Neural-network predictions.

crystal, functional, remark, Schottky barrier to the conduction band [eV]
Ti3Ge (110) contact on Ta3N5 (001), ML-r2SCAN+rVV10 with HSE06 band edges, this method failed a lab check, 0.11
P4/mbm Hf3Si2(110) on P2/c Lu2WO6(100), ML-r2SCAN+rVV10 with HSE06 band edges, this method failed a lab check, 0.42
In (110) contact on Si2N2O (110), ML-r2SCAN+rVV10 with HSE06 band edges, this method failed a lab check, 4.03
tetragonal MoO2 (001) contact on PbO (100), ML-r2SCAN+rVV10 with HSE06 band edges, this method failed a lab check, 0.65